Estimated by a model fitted to DFT

wurtzite gallium mononitride (space group P63mc, #186), complex formed by substitutional C on the Ga site and substitutional F on the N site; ML-estimated HSE06 (remark: shallow levels aren't counted); transition level ε(+3/+1) measured from the VBM 1.98 eV
zinc-blende gallium monoarsenide (space group F-43m, #216), V_Ga-mediated Ta_Ga diffusion, 1- charge state; estimated r2SCAN; migration barrier 1.98 eV
rutile tin(IV) oxide, complex formed by substitutional Cd on the Sn site and substitutional Ga on the Sn site; estimated HSE06; E_bind (energy cost of separating the pair) for Cd_Sn (q = -2) + Ga_Sn (q = -1) -> (Cd_Sn-Ga_Sn) (q = -3) -0.69 eV
ordered Hf0.5Zr0.5O2 (space group Pc, #7), complex formed by substitutional Mg on the Hf site and the Be interstitial, ordered mixed crystal; ML-HSE06 (remark: shallow levels aren't counted); transition level ε(0/-2) measured from the VBM 4.95 eV
Si2N2O (space group Cmc21), C on O's site next to Na on Si's site; ML-HSE06 (remark: shallow levels aren't counted); transition level ε(-1/-2) measured from the VBM 3.36 eV
beta-gallia (space group C2/m, #12), complex formed by substitutional K on the Ga site and substitutional Sn on the Ga site; surrogate HSE06; E_bind (energy cost of separating the pair) for E_F at midgap 0.78 eV
bixbyite indium sesquioxide, complex formed by substitutional Zn on the In site and a vacancy on the In sublattice; ML-predicted HSE06; E_bind (energy cost of separating the pair) for E_F at midgap 0.8 eV
calcium difluoride (space group Fm-3m, #225), complex formed by substitutional Si on the Ca site and a vacancy on the Ca sublattice; ML-HSE06; E_bind (energy cost of separating the pair) for Si_Ca (q = 0) + V_Ca (q = -2) -> (Si_Ca-V_Ca) (q = -2) 0.47 eV
zinc-blende Si0.5Ge0.5, complex formed by the Cu interstitial and the N interstitial, ordered mixed crystal; ML-HSE06 (remark: shallow levels aren't counted); transition level ε(+1/0) measured from the VBM 0.06 eV
cubic zinc(II) sulfide, complex formed by substitutional Ag on the Zn site and substitutional Ti on the Zn site; surrogate HSE06; E_bind (energy cost of separating the pair) for E_F at midgap 0.6 eV
AlN (space group P63mc), Mn migration by the interstitial mechanism, wurtzite, charge +1; surrogate HSE06; migration barrier 2.19 eV
zinc-blende ZnSe (space group F-43m, #216), V_Zn-mediated Re_Zn diffusion, 1- charge state; ML-predicted HSE06; migration barrier 1.89 eV
cubic indium monophosphide (space group F-43m, #216), complex formed by a P-on-In antisite and substitutional Ta on the In site; ML-HSE06; E_bind (energy cost of separating the pair) for neutral pair from neutral constituents 0.52 eV
monoclinic HfO2 (space group P21/c), Cd on Hf's site next to interstitial C; surrogate HSE06; E_bind (energy cost of separating the pair) for Cd_Hf (q = -2) + C_i (q = -2) -> (Cd_Hf-C_i) (q = -4) -0.51 eV
cubic diamond (carbon), complex formed by an O substitutional and the Be interstitial; ML-HSE06 (remark: shallow levels aren't counted); transition level ε(+1/0) measured from the VBM 2.1 eV
alpha-aluminium oxide (space group R-3c, #167), complex formed by substitutional Sn on the Al site and substitutional W on the Al site; ML-HSE06 (remark: shallow levels aren't counted); transition level ε(+2/+1) measured from the VBM 4.75 eV
SiC (space group F-43m), Hf migration by the interstitial mechanism, 3C, charge +1; estimated r2SCAN; migration barrier 1.78 eV
c-boron monoarsenide, complex formed by substitutional Cu on the B site and the Cu interstitial; surrogate HSE06; E_bind (energy cost of separating the pair) for Cu_B (q = -2) + Cu_i (q = +1) -> (Cu_B-Cu_i) (q = -1) 1.5 eV
rhombohedral LaAlO3 (space group R-3c), Ge on Al's site next to a vacancy of O; ML-estimated HSE06; E_bind (energy cost of separating the pair) for Ge_Al (q = +1) + V_O (q = +2) -> (Ge_Al-V_O) (q = +3) -0.21 eV
ceria (cerium(IV) oxide), complex formed by substitutional N on the O site and substitutional W on the Ce site; surrogate HSE06 (remark: shallow levels aren't counted); transition level ε(0/-1) measured from the VBM 3.25 eV
GeO2 (space group P42/mnm), Se migration by the interstitial mechanism, rutile, charge +6; ML-predicted r2SCAN; migration barrier 1.92 eV
2H-MoS2 (space group P63/mmc), O on S's site next to interstitial F; ML-HSE06; E_bind (energy cost of separating the pair) for neutral pair from neutral constituents 0.34 eV
α-quartz silicon(IV) oxide (space group P3221, #154), complex formed by substitutional Te on the O site and the Na interstitial; surrogate HSE06 (remark: shallow levels aren't counted); transition level ε(+3/+1) measured from the VBM 0.52 eV
B3 aluminium arsenide, complex formed by substitutional Zr on the Al site and the Be interstitial; ML-estimated HSE06; E_bind (energy cost of separating the pair) for E_F at the VBM -0.55 eV